Neural-network predictions for possibly hypothetical materials (not simulated directly)

cesium chromium selenide CsCr3Se4 [P6/mmm, No. 191]; ML-GGA-PBEsol; modulus of rigidity (G): 23.5 GPa